Neural-network predictions for materials that may not exist.

ML-r²SCAN+rVV10 run on orthorhombic NiSi(001) with a tetragonal InGaP2(100) [zincblende (110)] overlayer (remark: this method failed a lab check) finished: work of separation = 1.77 J/m²